Estimates from a network trained on simulations for possibly hypothetical materials

Within ML-DFT-r2SCAN, Gd2 H3 N1 (I4̄2d) is found to have an εs of 19.5.
Within ML-r²SCAN+rVV10, the antimony (011̄5)/hexagonal molybdenum ditelluride (0001) interface (remark: this method failed a lab check) is found to have a separation work of 0.32 J m-2.
Within ML-r²SCAN+rVV10, S1 Se1 Te1 Y2 (Immm) is found to have an estimated VBM–CBM gap of 1.69 eV.
Within ML-r²SCAN with HSE06 band edges, F on O's site in Sr3AcRhO6 (R-3c) (in the growth that favours it most) (remark: further charges may be stable) is found to have an E_form (EF at midgap) of 1.73 eV.
Within ML-HSE06 + spin-orbit coupling, In0.8125Ga0.1875As/Hg0.4375Zn0.5625S0.4375Se0.4375Te0.125 on InP(001) (remark: this method failed a lab check) is found to have a conduction band step from In₀.₈₁₂₅Ga₀.₁₈₇₅As to Hg₀.₄₃₇₅Zn₀.₅₆₂₅S₀.₄₃₇₅Se₀.₄₃₇₅Te₀.₁₂₅ of 0.05 eV.
amorphous Fe₄₃Si₁₆Se₄₁ was studied in ML-r²SCAN with HSE06's shift (remark: a learned potential made the glass; this method failed a lab check), where its estimated Tauc gap energy ET equals 2.06 eV.
ruthenium containing dissolved carbon at 600 kelvin was studied in ML-DFT-r2SCAN, where its ΔG_seg (bulk → GB) equals -1.07 eV.
Within ML-r²SCAN+rVV10, C8H19AlCl2N2 (P21) is found to have a hole effective mass of 9.6 m_e.
Within ML-DFT-r2SCAN, an isolated Te impurity in Sn (I4₁/amd) is found to have an impurity solution energy relative to its pure element of -0.13 eV.
Within ML-DFT-HSE06, As1 Cd1 Cs1 (P6₃/mmc) is found to have a high-frequency dielectric constant ε∞ of 8.9.
Al55 Co12 Ir8 (P4̄m2) was studied in ML-DFT-r2SCAN, where its plasma frequency equals 2.21 eV.
Within ML-r²SCAN+rVV10, Pm-3m BaMoO3(100) on P-3m1 La2O2Se(01-11) (remark: this method failed a lab check) is found to have a separation work of 1.50 J m-2.
Within ML-DFT-r2SCAN, an isolated Si impurity in Ti (P6₃/mmc) is found to have an impurity solution energy relative to its pure element of -1.37 eV.
Within ML-DFT-HSE06, Si4Ge4H10NClO (C2/c) is found to have an estimated VBM–CBM gap of 2.96 eV.
Within ML-DFT-r2SCAN, Ag5 Li1 Sc6 (Cmmm) is found to have an estimated VBM–CBM gap of 0.00 eV.
The (001) surface of SrIn2O4 (Pnma) (from the bulk band edges) was studied in ML-DFT-r2SCAN, where its VBM depth below vacuum equals 6.06 eV.
Within ML-DFT-r2SCAN, the Co2 In1 Y2(111) surface (P4/mbm) is found to have a work function φ of 3.50 eV.
Within ML-DFT-HSE06, Cl6 Cu1 Tl1 V1 (C2) is found to have an estimated VBM–CBM gap of 1.93 eV.
Within ML-r²SCAN+rVV10, amorphous Si₂₇C₆₀N₁₃ (at.%, 3.108 g/cc) (remark: a learned potential made the glass) is found to have an E of 352 GPa.
Within ML-DFT-r2SCAN, niobium-germanium/AlGaAs₂ (110) is found to have an interfacial energy of 0.75 J m-2.
Within ML-r²SCAN+rVV10, the interface between AgMg (110) and TaN-ended ε-TaN-type tantalum nitride (112̄1) (remark: this method failed a lab check) is found to have an ideal work of separation (W_sep) of 2.03 J m-2.
In3 Se4 V1 (P4̄3m) was studied in ML-DFT-PBEsol, where its compression modulus equals 20.7 GPa.
the interface between largely disordered PbRh and a-ZrO₂, with 2 O/nm² at the interface was studied in ML-DFT-r2SCAN (remark: a learned potential made the glass; this method failed a lab check), where its Φm,eff equals 4.80 eV.
the Ba2 Bi1 Nd3 O10(302) surface (P2₁/c) was studied in ML-DFT-r2SCAN, where its surface energy σ equals 0.88 J m-2.